Estimates from a network trained on simulations for possibly hypothetical materials.

Crystal, Space group, Theory, Remark, Result
BeC2Zr, "R-3m, #166", ML-r²SCAN, -, permittivity at 633 nm (ε1) 0.6
Bi3Nb2TiZr, "Pmmm, #47", ML-r²SCAN, -, resistivity times mean free path 21.7 ×10⁻¹⁶ Ω m²
In6LaMo2, "C2/m, #12", ML-r²SCAN, -, formation energy with spin-orbit coupling -0.13 eV/atom
CoAl(110) bonded to LiTaO3(10−10) (lithium niobate structure), -, ML-r²SCAN+rVV10, this method failed a lab check, work of adhesion (at most twice the metal's surface energy) 1.21 J/m²
Cs3CuF6, C2/m, ML-r²SCAN and HSE06, -, strongest infrared line's intensity 448 km/mol
Co5In2N2Sr, "I4/mmm, #139", ML-r²SCAN, -, density 7.67 g/cm³
Au6Ca2Ge3, "P-62m, #189", ML-r²SCAN, -, interband ε2 (1 eV) 35.9
"Nb(110) [Im-3m] on TaS2(0001) [P6_3/mmc], lattice match 2", -, ML-r²SCAN+rVV10, -, contact potential -1.46 eV